None of the values below was calculated or measured; each is a machine-learned estimate of what the named method would yield. Some random noise has been added.

Within ML-predicted r²SCAN, the segregation energy (final minus initial energy as the dopant leaves the semiconductor interior for the best interface site) for an interstitial sulfur atom sitting between the Lu (hcp) film and the Si(110) surface (remark: an idealized interface) comes to -4.46 eV.
If you need the work of separation (relaxed, with the impurity staying on whichever surface gives the lower energy) for an interface holding an amount of chromium equivalent to 1/2 ML between TiN(001) and WC-terminated W₂C(110) (ζ-Fe2N type) (remark: this method has passed no lab check, and failed one on pairs that react), ML-predicted r²SCAN+rVV10 gives about 3.1 J/m2.
The table lists the ML-predicted r²SCAN interface segregation energy (referenced to the dopant inside the semiconductor, negative if the best interface site attracts it) for beryllium at a site normally held by Si at the plane of contact between Re and SiGe(110) (remark: an idealized interface) as -1.37 eV.
What does ML-predicted HSE06 give for the binding energy for neutral defects (positive if bound) of the Agᵢ–N_O pair in Cu₂O (Pn-3m)? 1.69 eV.
The ML-predicted r²SCAN functional places the bulk-to-interface segregation energy for Ir on SiGe(110) with substitutional magnesium on the Si site at the interface (remark: an idealized interface) at -2.0 eV.
If ML-predicted r²SCAN is used for Pt(001) on TiSi₂(001) (C54 structure) with 3.4e14 atoms/cm² of nitrogen where the two meet (remark: not checked against measurements), the resulting work of separation is 4.1 J/m2.
The value we adopt for the ML-predicted r²SCAN interface segregation energy of one zinc atom in place of a host Si atom where Re (hcp) meets Si(110) (remark: an idealized interface) is about -2.6 eV.
The ML-predicted r²SCAN+rVV10 work of separation (relaxed, with the impurity staying on whichever surface gives the lower energy) for Ce(001) in contact with Zr-terminated ZrB₂(0001) (aluminium diboride type) across an interface containing sulfur at an areal density of 9.6 nm^-2 (remark: this method has passed no lab check, and failed one on pairs that react) is 2.6 J/m2.
The best-site segregation energy (interface minus semiconductor interior) obtained with ML-predicted r²SCAN for a substitutional sulfur atom at the interface that Si(001) forms with Hf (hcp) (remark: an idealized interface) is -3.2 eV.
Within the ML-predicted HSE06 approximation, the complex binding energy (positive = bound) for neutral defects for a scandium–iron defect pair (Scᵢ–Feᵢ) in o-HfO₂ (Pca2₁) takes the value 0.30 eV.
Applied to the NiSb/Si(001) interface with a single sodium interstitial (remark: an idealized interface), ML-predicted r²SCAN gives the best-site segregation energy as -1.7 eV.
The ML-predicted r²SCAN segregation energy (dopant energy at the best interface site minus that inside the semiconductor) for interstitial titanium sitting between the Mo film and the Si(001) surface (remark: an idealized interface) is -2.0 eV.
Turning to an interstitial zinc atom in the interfacial region of La/Si(110) (remark: an idealized interface), the ML-predicted r²SCAN segregation energy (energy change on moving the dopant from inside the semiconductor to its most stable interface site) amounts to -2.0 eV.
The total vacancy-dopant binding energy for the vacancy-dopant cluster SB3V in diamond-cubic germanium (Fd$\bar{3}$m) (remark: all defects neutral), according to ML-predicted HSE06, is about 2.6 eV.
Property: binding energy E_b (energy released on pairing) for neutral defects; system: a defect pair of the Na interstitial and the Ta interstitial in Si; ML-predicted HSE06 value: about 1.0 eV.
The relaxed work of separation for a film of RuAl(110) on WB(112) (α-MoB type) with 10.4 atoms of chlorine per square nanometre at the interface (remark: not checked against measurements), according to ML-predicted r²SCAN, is 0.3 J/m2.
